Estimates, from a fitted model

ML-estimated electronic dielectric constant:
As₇Ba₄GeIn₃ | 9.8
Cu₃In₆S₁₆W₂ | 7.5
IrFe4P12 | 18.5
Sb₂SeSn₂Te₄ | 37.3
EuH3 | 6.8
Cl₄Sn | 2.90
FeKO₈Se₂ | 3.29
Mg₀.₈₂Fe₀.₁₈O | 3.32
Na₀.₂K₀.₈Cl | 2.26
MgIr2Se4 | 9.5
Al0.168Sc0.112In0.04Ga0.68N | 5.0
Cs6Ga2FePt9S16 | 5.9
Ca5Si2Cl4O23 | 2.45
CdF₆W | 2.21
Fd3̄m C₀.₂₅O₀.₇₅ | 2.29
As₂FeO₆Rh | 4.73
Cu₀.₄Zn₀.₆F₂ | 2.28
CsF₃Li₂ | 2.00